| compound | space group | method | remark | result |
|---|---|---|---|---|
| Y2O3-SiO2-Al2O3 glass (molar ratio 30.4:55.1:14.5) | - | ML-DFT-r2SCAN | a learned potential made the glass | energy of formation -3.4 eV/atom |
| Rb2S4Te | P21/c | ML-DFT-HSE06 | - | estimated band gap 2.5 eV |